Surrogate-model predictions.

Q: What does ML-r²SCAN with hybrid band edges give for a film of a-Al0.9Sc0.1N on GaN (remark: a learned potential made the glass; this method failed a lab check)?
A: The conduction band offset (barrier for electrons) is 0.93 eV.

Q: What does ML-r²SCAN with hybrid band edges give for a film of a-B0.7Pr0.3O1.5 on 4H-SiC (remark: a learned potential made the glass; this method failed a lab check; 4f levels left out)?
A: The conduction band offset (barrier for electrons) is 1.97 eV.

Q: What does ML-r²SCAN with hybrid band edges give for amorphous Si0.8B0.2O1.38N0.35 on GaN (remark: a learned potential made the glass; this method failed a lab check)?
A: The conduction band offset (barrier for electrons) is 3.84 eV.

Q: What does ML-r²SCAN with hybrid band edges give for a film of a-Si0.7Zr0.3O1.45N0.36 on GaN (remark: a learned potential made the glass; this method failed a lab check)?
A: The conduction band offset (barrier for electrons) is 2.55 eV.

Q: What does ML-r²SCAN with hybrid band edges give for a film of a-Ge0.9Ga0.1O1.42N0.35 on 4H-SiC (remark: a learned potential made the glass; this method failed a lab check)?
A: The conduction band offset (barrier for electrons) is -0.31 eV.

Task: estimate the ML-r²SCAN with hybrid band edges result for a film of a-Si0.9Eu0.1O1.95 on 4H-SiC (remark: a learned potential made the glass; this method failed a lab check).
Answer: conduction band offset (barrier for electrons) 2.65 eV

Task: estimate the ML-r²SCAN with hybrid band edges result for a film of a-ZrO2 on ML WS2 (remark: a learned potential made the glass; this method failed a lab check).
Answer: conduction band offset (barrier for electrons) 1.41 eV

Q: What does ML-r²SCAN with hybrid band edges give for a film of a-Zr0.6Bi0.4O1.8 on ML MoSe2 (remark: a learned potential made the glass; this method failed a lab check)?
A: The conduction band offset (barrier for electrons) is 1.16 eV.

Task: estimate the ML-r²SCAN with hybrid band edges result for a film of a-Si0.9Hf0.1O1.9 on GaN (remark: a learned potential made the glass; this method failed a lab check).
Answer: conduction band offset (barrier for electrons) 3.91 eV

Q: What does ML-r²SCAN with hybrid band edges give for a film of a-Al2Zn2O5 on Ge (remark: a learned potential made the glass; this method failed a lab check)?
A: The conduction band offset (barrier for electrons) is 1.40 eV.

Q: What does ML-r²SCAN with hybrid band edges give for amorphous CaZrO3 on Ga2AsP (remark: a learned potential made the glass; this method failed a lab check)?
A: The conduction band offset (barrier for electrons) is 1.44 eV.

Task: estimate the ML-r²SCAN with hybrid band edges result for amorphous La0.9Sr0.1O1.45 on Si (remark: a learned potential made the glass; this method failed a lab check).
Answer: conduction band offset (barrier for electrons) 1.65 eV

Q: What does ML-r²SCAN with hybrid band edges give for a film of a-BaO on ML MoSe2 (remark: a learned potential made the glass; this method failed a lab check)?
A: The conduction band offset (barrier for electrons) is 2.31 eV.

Q: What does ML-r²SCAN with hybrid band edges give for a film of a-P2Zr2O9 on ML MoTe2 (remark: a learned potential made the glass; this method failed a lab check)?
A: The conduction band offset (barrier for electrons) is 1.48 eV.

Task: estimate the ML-r²SCAN with hybrid band edges result for amorphous Tm0.8Al0.2O1.29N0.14 on 4H-SiC (remark: a learned potential made the glass; this method failed a lab check; 4f levels left out).
Answer: conduction band offset (barrier for electrons) 0.28 eV

Task: estimate the ML-r²SCAN with hybrid band edges result for a film of a-Ti0.9Sc0.1O1.95 on SiGe3 (remark: a learned potential made the glass; this method failed a lab check).
Answer: conduction band offset (barrier for electrons) 0.79 eV

Task: estimate the ML-r²SCAN with hybrid band edges result for a film of a-Sr2O3 on 4H-SiC (remark: a learned potential made the glass; this method failed a lab check).
Answer: conduction band offset (barrier for electrons) -0.60 eV

Q: What does ML-r²SCAN with hybrid band edges give for a film of a-La0.6Zr0.4O1.7 on GaN (remark: a learned potential made the glass; this method failed a lab check)?
A: The conduction band offset (barrier for electrons) is 1.72 eV.

Task: estimate the ML-r²SCAN with hybrid band edges result for a film of a-Ti0.6Si0.4O2 on GaAs (remark: a learned potential made the glass; this method failed a lab check).
Answer: conduction band offset (barrier for electrons) 1.27 eV

Q: What does ML-r²SCAN with hybrid band edges give for a film of a-Zn0.7La0.3O1.15 on GaN (remark: a learned potential made the glass; this method failed a lab check)?
A: The conduction band offset (barrier for electrons) is 0.17 eV.

Q: What does ML-r²SCAN with hybrid band edges give for a film of a-Ti0.6Nb0.4O2.3 on 4H-SiC (remark: a learned potential made the glass; this method failed a lab check)?
A: The conduction band offset (barrier for electrons) is -0.27 eV.

Task: estimate the ML-r²SCAN with hybrid band edges result for a film of a-Al0.6Ca0.4O1.3 on GaN (remark: a learned potential made the glass; this method failed a lab check).
Answer: conduction band offset (barrier for electrons) 2.07 eV

Q: What does ML-r²SCAN with hybrid band edges give for a film of a-Ta0.9Hf0.1O2.45 on ML MoS2 (remark: a learned potential made the glass; this method failed a lab check)?
A: The conduction band offset (barrier for electrons) is 1.18 eV.

Task: estimate the ML-r²SCAN with hybrid band edges result for amorphous Hf0.6Ta0.4O2.2 on InP (remark: a learned potential made the glass; this method failed a lab check).
Answer: conduction band offset (barrier for electrons) 2.27 eV

Q: What does ML-r²SCAN with hybrid band edges give for amorphous Y0.6N0.4O1.9 on GaN (remark: a learned potential made the glass; this method failed a lab check)?
A: The conduction band offset (barrier for electrons) is 1.60 eV.

Q: What does ML-r²SCAN with hybrid band edges give for a film of a-Zr0.6Ta0.4O2.2 on Ga2AsP (remark: a learned potential made the glass; this method failed a lab check)?
A: The conduction band offset (barrier for electrons) is 0.97 eV.

Q: What does ML-r²SCAN with hybrid band edges give for a film of a-Nb0.5Tb0.5O1.71N0.19 on 4H-SiC (remark: a learned potential made the glass; this method failed a lab check; 4f levels left out)?
A: The conduction band offset (barrier for electrons) is -0.45 eV.

Q: What does ML-r²SCAN with hybrid band edges give for a film of a-Tb2O3 on ML WS2 (remark: a learned potential made the glass; this method failed a lab check; 4f levels left out)?
A: The conduction band offset (barrier for electrons) is 2.91 eV.

Q: What does ML-r²SCAN with hybrid band edges give for amorphous Sb0.6P0.4O2.5 on GaN (remark: a learned potential made the glass; this method failed a lab check)?
A: The conduction band offset (barrier for electrons) is 0.82 eV.

Q: What does ML-r²SCAN with hybrid band edges give for amorphous Si0.9Pr0.1O1.95 on GaN (remark: a learned potential made the glass; this method failed a lab check; 4f levels left out)?
A: The conduction band offset (barrier for electrons) is 3.75 eV.

Task: estimate the ML-r²SCAN with hybrid band edges result for a film of a-Zn0.7Ti0.3O1.3 on Si (remark: a learned potential made the glass; this method failed a lab check).
Answer: conduction band offset (barrier for electrons) 0.23 eV

Q: What does ML-r²SCAN with hybrid band edges give for a film of a-Si0.8Nb0.2O1.8N0.2 on ML WSe2 (remark: a learned potential made the glass; this method failed a lab check)?
A: The conduction band offset (barrier for electrons) is 0.76 eV.